# Predictions of a model fitted to DFT

[ML-r2SCAN+rVV10] tetragonal SrMoO4 (001) on top of hexagonal MoTe2 (0001): interface dipole potential = 0.01 eV
[ML-r2SCAN+rVV10] cubic Cs2PtCl6 (100) on top of monoclinic BiO2 (100): interface dipole potential = -0.33 eV
[ML-r2SCAN+rVV10] cubic ZnGa2O4 (110) on top of α-Ge3N4 (10-10): interface dipole potential = 0.30 eV
[ML-r2SCAN+rVV10] F-43m GaP(110) on R3m MoS2(0001): interface dipole potential = -0.09 eV
[ML-r2SCAN+rVV10] Fm-3m ScSb(100) on Fm-3m CdO(100): interface dipole potential = 0.47 eV
[ML-r2SCAN+rVV10] monoclinic As2Te3 (001) on top of monoclinic TaON (100): interface dipole potential = -0.51 eV
[ML-r2SCAN+rVV10] P-3m1 PtTe2(0001) on P4mm BaTiO3(100): interface dipole potential = -0.33 eV
[ML-r2SCAN+rVV10] P63/mmc MoSe2(0001) on Fm-3m K2Te(111): interface dipole potential = 0.93 eV
[ML-r2SCAN+rVV10] monoclinic ZnV2O6 (10-1) on top of trigonal BaMg2As2 (10-11): interface dipole potential = 1.69 eV
[ML-r2SCAN+rVV10] t-HfO2 (100) on top of cubic MgSe2 (100): interface dipole potential = -1.55 eV
[ML-r2SCAN+rVV10] monoclinic Ba2TiO4 (001) on top of rhombohedral ZnSnO3 (11-20), coincidence cell 2: interface dipole potential = -2.49 eV
[ML-r2SCAN+rVV10] columbite-type CaNb2O6 (100) on top of monoclinic Nb2O5 (100): interface dipole potential = -2.92 eV
[ML-r2SCAN+rVV10] Pnma TiSi(110) on P21/c As2Se3(010): interface dipole potential = -0.70 eV
[ML-r2SCAN+rVV10] cubic LaS (100) on top of tetragonal BaO2 (001): interface dipole potential = -0.82 eV
[ML-r2SCAN+rVV10] antifluorite Na2O (111) on top of tetragonal Zr3GeO8 (001), coincidence cell 2: interface dipole potential = -1.88 eV
[ML-r2SCAN+rVV10] cubic SrTiO3 (100) on top of orthorhombic antiperovskite Ba3GeO (010): interface dipole potential = 2.08 eV
[ML-r2SCAN+rVV10] orthorhombic ScAlO3 (001) on top of cubic ScPtSb (110): interface dipole potential = -0.31 eV
[ML-r2SCAN+rVV10] cubic YH2 (111) on top of hexagonal ZnO (10-10): interface dipole potential = -1.41 eV
[ML-r2SCAN+rVV10] cubic InP (110) on top of rhombohedral CaCN2 (01-12): interface dipole potential = 1.37 eV
[ML-r2SCAN+rVV10] tetragonal FeF2 (110) on top of cubic NaF (100): interface dipole potential = 1.99 eV
[ML-r2SCAN+rVV10] β-ZrMo2O8 (001) on top of cubic Cu3TaS4 (110): interface dipole potential = 0.22 eV
[ML-r2SCAN+rVV10] cubic SrF2 (110) on top of trigonal Se (10-10): interface dipole potential = -0.30 eV
[ML-r2SCAN+rVV10] cubic TaC (100) on top of B3 AlSb (110): interface dipole potential = -1.02 eV
[ML-r2SCAN+rVV10] tetragonal Ti5Te4 (100) on top of tetragonal CuInSe2 (101): interface dipole potential = -1.09 eV